Estimated by a model fitted to DFT

Crystal  Symmetry  Case  Method  Migration barrier [eV]
bixbyite Y2O3  Ia-3  vacancy-assisted diffusion of substitutional W on Y sites, -2 charge state  ML-predicted DFT-r2SCAN  3.29
fluorite-type CaF2  Fm-3m  Cr hopping between interstitial positions, neutral  ML-DFT-r2SCAN  1.27
4H-SiC  P6_3mc  vacancy-assisted diffusion of substitutional Cr on Si sites, +1 charge state  surrogate DFT-r2SCAN  5.28
garnet Al5Y3O12  Ia-3d  As hopping between interstitial positions, +1 charge state  ML-estimated DFT-HSE06  0.82